Surrogate-model predictions

Within ML-estimated r2SCAN+rVV10, P4mm BaTiO3(210) on Pm-3m BaSnO3(110) is found to have an ideal work of separation of 1.67 J m-2.
Within ML-estimated r2SCAN+rVV10, C(0001) [P6₃/mmc] with a MoO₂(100) [P4₂/mnm] overlayer is found to have an ideal work of separation of 0.43 J m-2.
Within ML-estimated r2SCAN+rVV10, DyH₂(110) [Fm3̄m] with a Ti₅Te₄(100) [I4/m] overlayer is found to have an ideal work of separation of 1 J m-2.
Within ML-estimated r2SCAN+rVV10, CrB(010) [Cmcm] with a Pt₂B(0001) [P6₃/mmc] overlayer is found to have an ideal work of separation of 4.06 J m-2.